# Learned estimates of DFT results for real and hypothetical materials

| crystal | space group | theory | resistivity at 300 K [μΩ cm] |
|---|---|---|---|
| rhombohedral Ag<sub>7</sub>In<sub>2</sub>Sr<sub>3</sub> | No. 166 | ML-r2SCAN meta-GGA | 30.9 |
| rhombohedral Al<sub>12</sub>BaPt<sub>6</sub> | No. 166 | ML-r2SCAN meta-GGA | 27.3 |
| trigonal Cr<sub>2</sub>Mo<sub>8</sub>N<sub>10</sub>Zn | No. 156 | ML-r2SCAN meta-GGA | 59 |
| tetragonal Fe<sub>2</sub>RuSi | No. 123 | ML-DFT (PBEsol) | 25.7 |
| hexagonal C<sub>2</sub>V | No. 191 | ML-DFT (PBEsol) | 14.7 |
| tetragonal BiGa<sub>2</sub>Y<sub>5</sub> | No. 140 | ML-r2SCAN meta-GGA | 133 |
| orthorhombic CMg<sub>4</sub>N | No. 74 | ML-r2SCAN meta-GGA | 14.5 |
| La3Am6Th9Zr2N20 | P-4m2 | ML-DFT (PBEsol) | 61 |
| MoMn4 | I4/m | ML-r2SCAN meta-GGA | 52 |
| tetragonal Ac<sub>2</sub>Cu<sub>2</sub>In | No. 117 | ML-r2SCAN meta-GGA | 69 |
| trigonal AgB<sub>3</sub>Zr<sub>2</sub> | No. 164 | ML-DFT (PBEsol) | 25.5 |
| ErAlGe | P-42m | ML-r2SCAN meta-GGA | 21.1 |
| tetragonal HgLaSn<sub>2</sub> | No. 123 | ML-PBEsol+SOC | 25.2 |
| monoclinic Cu<sub>2</sub>IrScZn<sub>3</sub> | No. 10 | ML-r2SCAN meta-GGA | 18.7 |
| cubic CuIrMgSc | No. 216 | ML-r2SCAN meta-GGA | 11.8 |
| cubic Lu<sub>3</sub>Y | No. 221 | ML-DFT (PBEsol) | 52 |